Within ML-r2SCAN+rVV10 shifted to the HSE06 gap, C11H11F5Si3Se (P-1) is found to have a limiting efficiency of a 0.5-micrometre-thick solar cell based on the direct absorption spectrum of 0.2 %.

Within ML-r2SCAN+rVV10, La4Pd3Ta8 (I-43m) is found to have a volume of 21.6 Å³/atom.